Estimates, from a fitted model

Moreover, NdIO has an ML-estimated elastic constant C13 of 16.4 GPa.